ML-r²SCAN predicts that La$_2$CoGaO$_6$ (space group R$\bar{3}$, no. 148) has an electronic permittivity of 5.92.
ML-r²SCAN gives Ga2SiSe (space group Pna21) an electronic permittivity by r2SCAN of 11.1.
ML-r²SCAN predicts that K$_2$SrUSe$_4$ (space group P2/m, no. 10) has an electronic permittivity by r2SCAN of 4.91.
ML-r2SCAN and HSE06 gives AcMnAsO (space group P4/nmm, no. 129) an electronic permittivity of 7.51.
ML-r2SCAN and r2SCAN+rVV10 predicts that CsCuSe$_3$ (space group C2/c, no. 15) has an electronic permittivity of 7.34.
ML-HSE06, on the structure from r2SCAN+rVV10 gives GeSi$_9$ (space group P$\bar{4}$, no. 81) an electronic permittivity in HSE06 of 11.4.
ML-r2SCAN0 predicts that Sr6AlGe2BiO14 (space group Pnma) has an electronic permittivity of 3.37.
ML-r²SCAN gives NaSi$_3$P$_3$ (space group Pmc2$_1$, no. 26) an electronic permittivity by r2SCAN of 7.59.
ML-r²SCAN predicts that Cs2P3Se6 (space group P-4) has an electronic permittivity by r2SCAN of 4.74.
ML-r²SCAN gives NaAl$_7$Ga$_7$NO$_{19}$ (space group P2$_1$/m, no. 11) an electronic permittivity by r2SCAN of 3.46.
ML-r²SCAN predicts that CsCa(N3)3 (space group C2/c) has an electronic permittivity of 2.80.
ML-HSE predicts that LaSb$_3$(BO$_3$)$_4$ (space group R32, no. 155) has an electronic permittivity of 3.53.